Calculated results with some random noise added

monoclinic ZrO2 (P21/c), one H atom in an interstitial position directly beside La on the Zr sublattice by approximate HSE06 → transition level above valence band (+1/0) 0.7 eV
monoclinic HfO2, interstitial H next to interstitial N by approximate HSE06 (remark: H_i–N_i can rearrange into a lower defect; N_i can rearrange into a lower defect) → complex binding energy, H_i(+1) + N_i(-1) → H_i–N_i(0) 1.02 eV
diamond, Mg on C's site next to N on C's site by approximate HSE06 → energy of the 0/-1 transition above the valence band top 2.63 eV
bixbyite In2O3 (Ia-3), N on O's site next to Zr on In's site by approximate HSE06 (remark: N_O–Zr_In(+5) may not be converged) → pair binding energy (N_O(+4) + Zr_In(+1) → N_O–Zr_In(+5)) -1.83 eV
4H-SiC, Be occupying one Si site in the first coordination shell of the Ge-on-Si substitution by approximate HSE06 → transition level above valence band (-1/-2) 1.55 eV
theta-Al2O3, F on O's site next to Hf on Al's site by approximate HSE06 → pair binding energy (F_O(0) + Hf_Al(-1) → F_O–Hf_Al(-1)) 1.88 eV
crystalline InGaZnO4, with Ga and Zn ordered in rows, nearest-neighbour configuration of a single F atom replacing O and the N-on-O substitution by approximate HSE06 (remark: F_O–N_O(+4) may not be converged) → E_C − ε(+4/+3) 2.57 eV
ZnSe, Ru_i [0], zinc-blende, unpaired electrons: 2 by approximate r2SCAN → activation energy for migration (in all three dimensions) 0.8 eV
β-Ga2O3 (C2/m), Hf at a site normally held by Ga next to the Li-on-Ga substitution by approximate HSE06 → defect-pair binding energy for Hf_Ga(+1) + Li_Ga(0) → Hf_Ga–Li_Ga(+1) 0.17 eV
zinc-blende GaAs (F-43m), gallium vacancy beside the arsenic vacancy by approximate HSE06 (remark: v_As can rearrange into a lower defect; v_Ga can rearrange into a lower defect) → binding energy (positive if they attract) (v_As(+1) + v_Ga(-1) → v_As–v_Ga(0)) 2.34 eV
c-BN, sulfur on the nitrogen site next to a vacant boron site by approximate HSE06 → binding energy of the pair in charge state +1 2.14 eV
AlAs (F-43m), diffusing Mg interstitials, q = +2, zinc-blende by approximate r2SCAN → hopping barrier for long-range diffusion (in all three dimensions) 1.31 eV
wurtzite GaN, complex of Sc substituting for Ga and a N interstitial by approximate HSE06 → E(0/-1) − E_VBM 2.06 eV
tetragonal rutile SnO2, Zn-on-Sn substitution paired with the In-on-Sn substitution at nearest-neighbour distance by approximate HSE06 (remark: the host may rearrange around In_Sn–Zn_Sn(-1)) → charge-conserving binding energy for In_Sn(-1) + Zn_Sn(0) → In_Sn–Zn_Sn(-1) 0.28 eV
hexagonal La2O3, +2 state of interstitially diffusing Cu, unpaired electrons: 1 by approximate HSE06 (remark: The lowest form's or the saddle's largest moves, in the smaller cell and then in HSE06, add up to over 0.8 Å, so HSE06's value is less sure) → energy barrier for diffusion (excluding formation) (within the (0 0 1) plane) 0.03 eV
silicon, interstitial F as a nearest neighbour of one Au atom in place of a host Si atom by approximate HSE06 → ε(0/-1) above the valence band maximum 1.47 eV